Learned estimates of DFT results for real and hypothetical materials (not calculations).

compound; space group; system; theory; remark; result
BaSr2Bi2; P-3m1; -; ML-r2SCAN+rVV10, quasi-harmonic to first order; -; mean linear thermal expansion coefficient at 300 K from r2SCAN 13.3 ×10⁻⁶ K⁻¹
CaAl₂Se₂S₂; Cccm; -; ML-r2SCAN+rVV10; -; formation energy per atom -1.52 eV/atom
Y₅O₄F₇; C2; -; ML-r²SCAN; -; electron band mass 1.76 m₀
a-Al₀.₈₆Sc₀.₁₄O₁.₁₁N₀.₂₆; -; -; ML-r²SCAN; a learned potential made the glass; form. energy -2.78 eV/atom
KNaNbWO₆; R-3m; -; ML-r²SCAN; -; resistivity ρ at 300 K 20.3 μΩ-cm
Mg₂Si₃Se₇S; Cm; -; ML-r²SCAN; -; incompressibility 16.6 GPa
K₅Ti₂FeF₁₅; C2/c; -; ML-r2SCAN+U and HSE06; -; optical dielectric constant 2.18
Zr8C2N3; C2/m; -; ML-r²SCAN; -; free-carrier plasma frequency 2.75 eV
C₃₆H₃₄N₂MgS₆; P-1; -; ML-r2SCAN+rVV10; -; modulus of rigidity 5.1 GPa
Ag2ZnSnSe2S2; C2; -; ML-r²SCAN; -; incompressibility 56 GPa
Na₂In₂GeS₆; P2₁/c; -; ML-r²SCAN; -; incompressibility 22.4 GPa
Ca₂Ge; Pnma; substitutional vanadium impurity at the germanium site, growth conditions giving the lowest defect formation energy; ML-r2SCAN with HSE06 band edges; further charges may be stable; defect formation energy E^f for a mid-gap Fermi level 1.15 eV
C₁₀H₈Cl₄O₆Pb; C2/c; substitutional silver impurity at the oxygen site (AgO); ML-HSE; further charges may be stable; (0/−) level relative to the valence band maximum 2.84 eV
AcSnO₃Cl; C2/m; -; ML-r2SCAN+rVV10; -; incompressibility 80 GPa
amorphous Si80Ba16Al4 oxide; -; -; ML-r2SCAN+rVV10; a learned potential made the glass; elastic modulus (E) 58 GPa
amorphous Al50La50 oxide; -; -; ML-r2SCAN with HSE06's shift; "a learned potential made the glass; this method failed a lab check"; predicted Tauc optical gap 5.64 eV